Estimates for ideal, clean interfaces

LaPb3 (110) deposited on Co2FeAl (110)
functional: ML-r2SCAN+rVV10
W_sep: 2.19 J m-2

P63/mmc Be(0001) on Im-3m Mo(111)
functional: ML-r2SCAN+rVV10
W_sep: 4.23 J m-2

YGa2 (0001) deposited on As2Te3 (001)
functional: ML-r2SCAN+rVV10
remark: this method failed a lab check: work of separation
W_sep: 2.56 J m-2

MnAs (10-10) deposited on KNbO3 (100)
functional: ML-r2SCAN+rVV10
remark: this method failed a lab check: work of separation
W_sep: 0.42 J m-2